Approximate values from a learned model for known or invented materials (not calculations)

amorphous Si79K19Ca2 oxide by ML-r2SCAN+rVV10 (remark: a learned potential made the glass) => energy of formation -2.9 eV/atom
amorphous InSnGeOx (In:Sn:Ge = 61:26:13) by ML-r2SCAN+rVV10 (remark: a learned potential made the glass) => energy of formation -1.8 eV/atom